Values estimated by a neural network for possibly hypothetical materials

compound  space group  theory  resistivity times mean free path along worst axis [×10⁻¹⁶ Ω m²]
Sr2Ni3SnAl4  P-4m2  ML-r2SCAN meta-GGA  38.4
Al1 C4 Sc3  Immm, no. 71  ML-r2SCAN meta-GGA  36.3
Pd2 S15 Ta7 Ti1  P1, no. 1  ML-r2SCAN+rVV10  153
Al16 Ir1 Pt7 Zn4 Zr4  Pm, no. 6  ML-r2SCAN meta-GGA  72
MgCoGa5  P4/mmm  ML-r2SCAN meta-GGA  14.9
Ag2 Co1 Hf1  Pnma, no. 62  ML-r2SCAN meta-GGA  40.3
Mn5 Si1  P4/mmm, no. 123  ML-r2SCAN meta-GGA  25.2
In4 Rh1 Sb1  C2/c, no. 15  ML-r2SCAN meta-GGA  25.6
Ce1 In1 Sc1  I-4m2, no. 119  ML-r2SCAN meta-GGA  63
Co1 Ga1 Sn1  Pnma, no. 62  ML-r2SCAN meta-GGA  24.1
Au1 Co2 Pt1 Yb2  P3m1, no. 156  ML-r2SCAN meta-GGA  34.6
Mn1 Ni7 O32 Pd7 Rh8  P-62m, no. 189  ML-r2SCAN+U  114
Ba3 Ni3 Sr2 Zn5  R3c, no. 161  ML-r2SCAN meta-GGA  35.0
Bi4 Hf1 La1 Sr2  P2/m, no. 10  ML-r2SCAN+rVV10  59
YLa2Pd4As4  Pmmm  ML-r2SCAN meta-GGA  75
Ca3 La1 Pt4  P4/mmm, no. 123  ML-r2SCAN meta-GGA  21.1